Machine-learning estimates, not calculations

| crystal | functional | remark | work of separation [J/m²] |
|---|---|---|---|
| NbAs(103)/TmMg(110) junction | ML-predicted r²SCAN+rVV10 | - | 2.67 |
| VIr₃(110)/KCl(110) junction | ML-predicted r²SCAN+rVV10 | this method failed a lab check: work of separation | 0.66 |
| Pm-3m PrCd(111) on Pm-3m Ca3SnO(110) | ML-predicted r²SCAN+rVV10 | this method failed a lab check: work of separation | 1.39 |
| CoAl(110)/Mo-terminated rhombohedral MoB2-structured MoB₂(0001) | ML-predicted r²SCAN+rVV10 | this method has passed no lab check, and failed one on pairs that react | 4.57 |
| P6/mmm TaB2(10-11) on Fm-3m Xe(111) | ML-predicted r²SCAN+rVV10 | this method failed a lab check: work of separation | 0.26 |
| Si₂N₂O(010)/KLaTe₂(011̄2) junction | ML-predicted r²SCAN+rVV10 | - | 1.47 |
| Ta₅N₆(0001)/TmTl(110) junction | ML-predicted r²SCAN+rVV10 | - | 2.47 |
| Cu(111)/MnP-structured IrSi(011) | ML-predicted r²SCAN+rVV10 | this method has passed no lab check, and failed one on pairs that react | 3.15 |
| I4/mmm WSi2(001) on Fm-3m HfN(100) | ML-predicted r²SCAN+rVV10 | - | 3.05 |
| Gd₂BiO₂(001)/ZrN(100) junction | ML-predicted r²SCAN+rVV10 | - | 1.83 |
| SrMg₂Bi₂(0001)/cubic C(111) junction | ML-predicted r²SCAN+rVV10 | - | 1.73 |
| I41/amd Sn(110) on R3m MoS2(0001) | ML-predicted r²SCAN+rVV10 | this method failed a lab check: work of separation | 0.38 |